These calculated values have been blurred a little, so none is exact.

The trap depth E$_{c}$ − E$_{t}$ (5+/3+) for a carbon atom occupying an oxygen lattice site adjacent to a lutetium atom occupying a hafnium lattice site in monoclinic hafnium(IV) oxide (remark: the host may rearrange around C_O–Lu_Hf(+5); C_O–Lu_Hf(+5) may not be converged), according to approximate HSE06, is 3.8 eV.
What does approximate HSE06 give for the trap depth E$_{c}$ − E$_{t}$ (-/2-) of a carbon atom occupying an oxygen lattice site adjacent to a carbon atom occupying an oxygen lattice site in monoclinic hafnium(IV) oxide (P2$_{1}$/c) (remark: a level of C_O–C_O may be missing)? about 1.5 eV.
In the approximate HSE06 description of Li on Ga's site next to Mg on Ga's site in wurtzite GaN (P63mc) (remark: the host may rearrange around Li_Ga–Mg_Ga(+1); the host may rearrange around Li_Ga–Mg_Ga(0)), the trap depth E$_{c}$ − E$_{t}$ (+/0) is about 2.95 eV.
In approximate HSE06, the trap depth E$_{c}$ − E$_{t}$ (0/-) associated with a nitrogen atom occupying a sulfur lattice site adjacent to a tantalum atom occupying a tungsten lattice site in 2H-tungsten(IV) sulfide (P6$_{3}$/mmc) is 1.1 eV.
The approximate HSE06 number for the trap depth E$_{c}$ − E$_{t}$ (+/0) of a vacancy in carbon (C) (Fd$\bar{3}$m) is about 4.76 eV.
Here the trap depth E$_{c}$ − E$_{t}$ (2+/+) for a tungsten atom occupying an indium lattice site adjacent to an indium vacancy defect in indium gallium zinc oxide (InGaZnO$_{4}$) (P2/m, modeled as an ordered alloy) is given by approximate HSE06 as 2.4 eV.
The approximate HSE06 prediction for the trap depth E$_{c}$ − E$_{t}$ (-/3-) of a lithium atom occupying a zinc lattice site adjacent to an indium vacancy defect in indium gallium zinc oxide (InGaZnO$_{4}$) (P2/m, modeled as an ordered alloy) (remark: the host may rearrange around Li_Zn–v_In(-1); Li_Zn–v_In can rearrange into a lower defect) is 1.7 eV.
Approximate HSE06 puts the trap depth E$_{c}$ − E$_{t}$ (+/0) for Al on In's site next to Mg on In's site in bixbyite In2O3 (Ia-3) (remark: the host may rearrange around Al_In–Mg_In(+1)) at 2.08 eV.
For a carbon atom occupying an aluminum lattice site adjacent to an aluminum vacancy defect in α-aluminum(III) oxide (R$\bar{3}$c), we find the approximate HSE06 trap depth E$_{c}$ − E$_{t}$ (+/0) to be about 6.56 eV.
This section concerns an aluminum atom occupying a gallium lattice site adjacent to a carbon atom occupying an oxygen lattice site in β-gallium sesquioxide (remark: Al_Ga–C_O(+4) has rearranged away from the named sites; Al_Ga–C_O(+2) has rearranged away from the named sites; the host may rearrange around Al_Ga–C_O(+2)), whose trap depth E$_{c}$ − E$_{t}$ (4+/2+) in approximate HSE06 is about 1.80 eV.
The trap depth E$_{c}$ − E$_{t}$ (5-/7-) that approximate HSE06 assigns to a tungsten atom occupying a hafnium lattice site adjacent to a hafnium vacancy defect in ordered Hf$_{0.5}$Zr$_{0.5}$O$_{2}$ (Pc, modeled as an ordered alloy) (remark: W_Hf–v_Hf(-5) may not be converged; some electrons of W_Hf–v_Hf(-7) may be the host's own; W_Hf–v_Hf(-7) may not be converged; W_Hf–v_Hf can rearrange into a lower defect; a level of W_Hf–v_Hf may be missing) is 0.81 eV.
For Y on Zr's site next to a vacancy of O in HfZrO4 (Pc, an ordered alloy), we find the approximate HSE06 trap depth E$_{c}$ − E$_{t}$ (0/-) to be 1.55 eV.
When a fluorine atom occupying an oxygen lattice site adjacent to a titanium atom occupying a hafnium lattice site in hafnium(IV) silicate (HfSiO$_{4}$) (I4$_{1}$/amd) is treated with approximate HSE06, the trap depth E$_{c}$ − E$_{t}$ (0/-) is 1.7 eV.
For an oxygen atom occupying a nitrogen lattice site adjacent to a sulfur atom occupying a nitrogen lattice site in wurtzite aluminium nitride (remark: at or just beyond a band edge in HSE06), approximate HSE06 gives the trap depth E$_{c}$ − E$_{t}$ (0/-) as about -0.25 eV.
